Estimated by a model fitted to DFT

Fd-3m LuIr2(100) on Fd-3m Si(110) | estimated r²SCAN+rVV10 (remark: this method failed a lab check: work of separation) | work of separation 3.77 J m-2
cubic TiC(100)/orthorhombic AuSn4(110) junction | estimated r²SCAN+rVV10 | work of separation 1.45 J m-2
B3 AlSb(110)/cubic BaF2(110) junction | estimated r²SCAN+rVV10 | work of separation 0.95 J m-2
cubic Ni3Ge(100)/rhombohedral Al2O3(01-12) junction | estimated r²SCAN+rVV10 (remark: this method failed a lab check: work of separation) | work of separation 1.96 J m-2
hexagonal TaB2(0001)/cubic LaNi2(100) junction | estimated r²SCAN+rVV10 | work of separation 4.05 J m-2
Cmce Ga(111) on P63/mmc Zr(10-10) | estimated r²SCAN+rVV10 | work of separation 3.26 J m-2
cubic Mo3Si(111)/trigonal Pr2O2Se(0001) junction | estimated r²SCAN+rVV10 (remark: this method failed a lab check: work of separation) | work of separation 2.39 J m-2
P63/mmc Nb4AlC3(0001) on I4/mmm NbPd3(112) | estimated r²SCAN+rVV10 | work of separation 4.44 J m-2
B2 HoHg(100)/vacancy-ordered double perovskite Cs2ZrCl6(100) junction | estimated r²SCAN+rVV10 (remark: this method failed a lab check: work of separation) | work of separation 0.42 J m-2
rhombohedral Pd20Te7(11-20)/trigonal TiTe2(0001) junction | estimated r²SCAN+rVV10 | work of separation 0.92 J m-2